Values estimated by a neural network (not first-principles results).

ML-HSE06 run on GeSi2O6 [C2/c], Al on Ge's site (remark: further charges may be stable) finished: transition level above valence band (0/-1) = 1.45 eV